Estimates for ideal, clean interfaces

| Formula | Theory | Work of separation [J/m²] |
|---|---|---|
| Sr(10-10) (P63/mmc)/Ho(0001) (P63/mmc) | ML-predicted r²SCAN+rVV10 | 1.43 |